Predictions of a model fitted to DFT for known or invented materials

Mg₆ScPt₅ (#65) was studied in ML-r2SCAN, where its reflectance at 450 nm equals 59.5 %.
Within ML-r2SCAN+rVV10, ZnSc₅Se₈ (#216) is found to have a reflectance at 450 nm of 30.4 %.
Within ML-r2SCAN, Hf₃Ti₄AgPt₄ (#10) is found to have a reflectance at 450 nm of 48.3 %.
Ni₂PdIn (#123) was studied in ML-r2SCAN, where its reflectance at 450 nm equals 57.3 %.
ScMgZr2N (R-3m) was studied in ML-r2SCAN, where its reflectance at 450 nm equals 48.6 %.
Within ML-r2SCAN, Ge₃Co₅ (#65) is found to have a reflectance at 450 nm of 46.2 %.
Yb3Ge4 (Immm) was studied in ML-r2SCAN, where its reflectance at 450 nm equals 47.1 %.
Within ML-r2SCAN, Ca₂La₂GaNi₃ (#147) is found to have a reflectance at 450 nm of 52.1 %.